Surrogate-model predictions

ML-predicted HSE06 gives the C_O-S_O pair in HfO2 [Pca21] a binding energy of the +2 complex of 1.72 eV. ML-HSE06 gives the Ga_Si-Mg_C complex in 4H-SiC [P63mc] (remark: shallow levels aren't counted) a transition level for -2/-3 relative to the VBM of 3.02 eV.